Neural-network predictions for real and hypothetical materials:

We ran ML-r2SCAN on Ni8InSn2 (Immm) and found that its Re εr at 633 nm wavelength is -9.
When Hf₂₁Zr₁₆Sn₅ (Pbcn, No. 60) is calculated with ML-r2SCAN, the Re εr at 633 nm wavelength is -3.
When Ca2CuAg (P4/mmm) is calculated with ML-r2SCAN, the Re εr at 633 nm wavelength is -9.
We ran ML-r2SCAN+rVV10 on YThPaAs4 (I212121) and found that its Re εr at 633 nm wavelength is 12.
When PrTl₂ (Cmmm, No. 65) is calculated with ML-r2SCAN, the Re εr at 633 nm wavelength is -8.
When HfNi₂Cu (Pmmn, No. 59) is calculated with ML-r2SCAN, the Re εr at 633 nm wavelength is 0.
When CoAs₂ (P4/mmm, No. 123) is calculated with ML-r2SCAN, the Re εr at 633 nm wavelength is 19.
We ran ML-r2SCAN on ScIn₅Zr₂ (Immm, No. 71) and found that its Re εr at 633 nm wavelength is 2.
When Hf2InAs (Cmcm) is calculated with ML-r2SCAN, the Re εr at 633 nm wavelength is 5.
We ran ML-r2SCAN on CoPdAs (P4/nmm, No. 129) and found that its Re εr at 633 nm wavelength is 2.
We ran ML-r2SCAN on K₃Au₄Te₄ (P6₃/mmc, No. 194) and found that its Re εr at 633 nm wavelength is 7.
When Y₂Mg₃Sc₄Ag₁₅Au₁₅ (Pn3̄, No. 201) is calculated with ML-r2SCAN, the Re εr at 633 nm wavelength is -11.